These calculated values have been blurred a little, so none is exact

## HfO2 (Pca21), La-on-Hf substitution and a vacancy on the O sublattice on neighbouring sites
approximate HSE06 results
remark: the host may rearrange around La_Hf(+2)
Fermi-level-dependent binding energy at the host's own trapped hole's level: 0.6 eV